Estimated by a model fitted to DFT

Ti2InN(10-10)/Cu2CdSnTe4(101) junction
functional: ML-predicted r2SCAN+rVV10
remark: this method failed a lab check: work of separation
separation work: 1.3 J m⁻²

FeNi3(111)/Be(0001) junction
functional: ML-predicted r2SCAN+rVV10
separation work: 4.5 J m⁻²

Lu(10-10)/tetragonal BaTiO3(100) junction
functional: ML-predicted r2SCAN+rVV10
remark: this method failed a lab check: work of separation
separation work: 2.8 J m⁻²

Pt2Si3(10-10)/Cu2S(101) junction
functional: ML-predicted r2SCAN+rVV10
remark: this method failed a lab check: work of separation
separation work: 1.6 J m⁻²